titanium (Ti) (P63/mmc, #194), dilute limit of Ru doping
functional: ML-r2SCAN
solution energy relative to the elemental solute: -0.23 eV

fcc palladium, dilute limit of Y doping
functional: ML-r2SCAN
solution energy relative to the elemental solute: -3.40 eV

niobium (Nb) (Im-3m, #229), dilute limit of P doping
functional: ML-r2SCAN
solution energy relative to the elemental solute: -1.41 eV

W (Pm-3n), dilute Sb solute
functional: ML-r2SCAN
solution energy relative to the elemental solute: 1.92 eV

copper (Cu) (Fm-3m, #225), dilute limit of In doping
functional: ML-r2SCAN
solution energy relative to the elemental solute: 0.38 eV

carbon (C) (P63/mmc, #194), dilute limit of Ge doping
functional: ML-r2SCAN
solution energy relative to the elemental solute: 6.06 eV

ruthenium (Ru) (P63/mmc, #194), dilute limit of Rh doping
functional: ML-r2SCAN
solution energy relative to the elemental solute: 0.04 eV